Surrogate-model predictions

ML-predicted r²SCAN+rVV10 run on Li(110) on a CaF₂(111) substrate (remark: this method failed a lab check: work of separation) finished: interface separation energy = 0.56 J/m2
ML-predicted r²SCAN+rVV10 run on V₃B₂(201) on a Ni₃S₂(011̄2) substrate finished: interface separation energy = 4.37 J/m2
ML-predicted r²SCAN+rVV10 run on HoRh(110) on a PrCd(111) substrate finished: interface separation energy = 2.29 J/m2
ML-predicted r²SCAN+rVV10 run on TbTe(100) on a Mo(110) substrate finished: interface separation energy = 2.18 J/m2
ML-predicted r²SCAN+rVV10 run on P-3m1 Mg3Sb2(0001) on Pnma YCuS2(001) finished: interface separation energy = 0.7 J/m2
ML-predicted r²SCAN+rVV10 run on TiGa₃(112) on an In(110) substrate finished: interface separation energy = 1.48 J/m2
ML-predicted r²SCAN+rVV10 run on Sr₂TiO₄(001) on a ZrOS(110) substrate finished: interface separation energy = 1.02 J/m2
ML-predicted r²SCAN+rVV10 run on Zr₂InN(0001) on a RbLaS₂(0001) substrate (remark: this method failed a lab check: work of separation) finished: interface separation energy = 0.33 J/m2
ML-predicted r²SCAN+rVV10 run on Ta₂C(0001) on a LiBr(100) substrate (remark: this method failed a lab check: work of separation) finished: interface separation energy = 0.55 J/m2
ML-predicted r²SCAN+rVV10 run on Al(100) on an YAg(111) substrate finished: interface separation energy = 2.27 J/m2
ML-predicted r²SCAN+rVV10 run on Cu₆Sn₅(001) on a TiRe(110) substrate finished: interface separation energy = 3.44 J/m2
ML-predicted r²SCAN+rVV10 run on Ti₂AlC(0001) on a Hf₂Si(211) substrate finished: interface separation energy = 4.13 J/m2